Output of a DFT surrogate for real and hypothetical materials (not first-principles results).

Calculations on ZnGa12Pb4O24 (Fddd) with ML-r²SCAN yield an average lattice thermal conductivity κL at 300 K without isotope scattering (Boltzmann transport equation, r2SCAN) of 1.36 W/m·K.
Calculations on SbAsO3 (P2_1/c) (at 300 K) with ML-r2SCAN+rVV10 yield a κL (isotopically pure) of 2.38 W/m·K.
With ML-r2SCAN+rVV10, we obtain for LiIn6Bi5Te11Se15 (F-43m) (at 300 K) a κL (isotopically pure) of 0.43 W/m·K.
Calculations on ordered Hg0.5Zn0.5S (Pmc2_1) (at 300 K) with ML-r²SCAN yield a κL (isotopically pure) of 1.71 W/m·K.